Estimated by a model fitted to DFT

| compound | functional | remark | work of separation per unit area [J m-2] |
|---|---|---|---|
| Pm-3m ScAl3(110) on R-3c IrF3(10-14) | ML-estimated r2SCAN+rVV10 | this method failed a lab check: work of separation | 4.25 |
| Pmn21 WTe2(001) on P213 CoSi(100) | ML-estimated r2SCAN+rVV10 | - | 0.96 |